| Formula | Symmetry | Method | Shear modulus [GPa] |
|---|---|---|---|
| Ba2CrInO6Sr | C2221 | ML-r2SCAN+U | 58 |
| B2In2NiO10Zn3 | Pbam | ML-r2SCAN+U | 65 |
| MnNa2O3 | C2/m | ML-r2SCAN+U | 79 |
| B4P3SbSe20Sr4 | P-1 | ML-r2SCAN | 10.6 |
| HfPt2Ti | P-1 | ML-r2SCAN | 58 |
| O19P2TlW4Y | P-1 | ML-r2SCAN | 34.1 |
| CaCu2LaSi2 | P-3m1 | ML-r2SCAN | 42.3 |
| Ti4TaC4 | C2/m | ML-r2SCAN | 168 |
| Al4SnZn4 | I4/mmm | ML-r2SCAN | 18.6 |
| In5N6 | Cmcm | ML-r2SCAN | 60 |
| BaCaRhIn2 | P4/mmm | ML-r2SCAN | 24.9 |
| AlCHfTa | P63mc | ML-r2SCAN | 128 |
| BrCu2HLa4PdSi3 | R3m | ML-PBEsol | 36.7 |
| Ca2SiO4 | P-3m1 | ML-r2SCAN | 46.9 |
| Ag6Au24Cu14ErSi | P1 | ML-r2SCAN | 27.5 |
| Ag9Au3Ni6Sc5 | C2 | ML-r2SCAN | 43.1 |